Surrogate-model predictions

{"formula": "P21/c As2S3(010) on Amm2 BaTiO3(100)", "xc": "surrogate r2SCAN+rVV10", "work of separation [J/m²]": 0.46}
{"formula": "olivine-type Ca2GeO4(010) on tetragonal CuBSe2(101)", "xc": "surrogate r2SCAN+rVV10", "work of separation [J/m²]": 1.2}
{"formula": "orthorhombic Zr2Se(110) on TiSi2(010) [Cmcm]", "xc": "surrogate r2SCAN+rVV10", "work of separation [J/m²]": 3.69}
{"formula": "rhombohedral NaHoS2(0001) on rhombohedral RbTmO2(0001)", "xc": "surrogate r2SCAN+rVV10", "work of separation [J/m²]": 1}
{"formula": "I4/mmm MoSi2(001) on Pm-3n Cr3Si(100)", "xc": "surrogate r2SCAN+rVV10", "work of separation [J/m²]": 4.28}
{"formula": "cubic SrTl(100) on cubic CdS(110)", "xc": "surrogate r2SCAN+rVV10", "remark": "this method failed a lab check: work of separation", "work of separation [J/m²]": 1.17}
{"formula": "Pm-3m ErMg(100) on Fd-3m TiW(111) [bcc (111)]", "xc": "surrogate r2SCAN+rVV10", "work of separation [J/m²]": 3.52}
{"formula": "tetragonal Sn(100) on TiSi2(010) [Cmcm]", "xc": "surrogate r2SCAN+rVV10", "work of separation [J/m²]": 2.05}
{"formula": "fcc Au(111) on L12 Ni3Si(100)", "xc": "surrogate r2SCAN+rVV10", "work of separation [J/m²]": 3.5}
{"formula": "Cd(0001) on TiAl-ended Ti3AlC(001) (antiperovskite structure)", "xc": "surrogate r2SCAN+rVV10", "remark": "this method has passed no lab check, and failed one on pairs that react", "work of separation [J/m²]": 1.76}
{"formula": "La(111) on B-ended W2B(001) (CuAl2 structure)", "xc": "surrogate r2SCAN+rVV10", "remark": "this method has passed no lab check, and failed one on pairs that react", "work of separation [J/m²]": 3.06}
{"formula": "TaN(10-10) [P-6m2] on orthorhombic BiInO3(100)", "xc": "surrogate r2SCAN+rVV10", "remark": "this method failed a lab check: work of separation", "work of separation [J/m²]": 1.47}
{"formula": "Fm-3m ZrB12(111) on P63/mmc Ti2AlC(0001)", "xc": "surrogate r2SCAN+rVV10", "work of separation [J/m²]": 8.28}
{"formula": "cubic LaS(100) on orthorhombic BaPbO3(100)", "xc": "surrogate r2SCAN+rVV10", "remark": "this method failed a lab check: work of separation", "work of separation [J/m²]": 3.88}
{"formula": "rutile-structured IrO2(101) with an Y(0001) overlayer", "xc": "surrogate r2SCAN+rVV10", "remark": "this method has passed no lab check, and failed one on pairs that react", "work of separation [J/m²]": 5.82}
{"formula": "R32 Ni3S2(01-12) on Fm-3m Rb2PbCl6(110)", "xc": "surrogate r2SCAN+rVV10", "remark": "this method failed a lab check: work of separation", "work of separation [J/m²]": 0.91}
{"formula": "HfO2(010) [Pbca] on β-PbF2(111)", "xc": "surrogate r2SCAN+rVV10", "work of separation [J/m²]": 1.78}
{"formula": "hexagonal Ti(10-10) on L12 HfIr3(111)", "xc": "surrogate r2SCAN+rVV10", "work of separation [J/m²]": 5.35}
{"formula": "WC-type MoP(10-10) on hexagonal ScB2(10-11)", "xc": "surrogate r2SCAN+rVV10", "work of separation [J/m²]": 2.82}
{"formula": "fcc Cu(110) on orthorhombic Ca2Si(001)", "xc": "surrogate r2SCAN+rVV10", "remark": "this method failed a lab check: work of separation", "work of separation [J/m²]": 1.94}
{"formula": "trigonal SrMg2Bi2(10-11) on hexagonal CdSe(10-10)", "xc": "surrogate r2SCAN+rVV10", "work of separation [J/m²]": 0.54}
{"formula": "zinc-blende ZnTe(110) on orthorhombic CaBr2(110)", "xc": "surrogate r2SCAN+rVV10", "work of separation [J/m²]": 0.26}
{"formula": "zircon-structured HfSiO4(100) with a Ti(0001) overlayer", "xc": "surrogate r2SCAN+rVV10", "remark": "this method failed a lab check: a work of adhesion's change between two substrates", "work of separation [J/m²]": 1.95}
{"formula": "tetragonal W5Si3(110) on cubic HfRu(100)", "xc": "surrogate r2SCAN+rVV10", "work of separation [J/m²]": 4.94}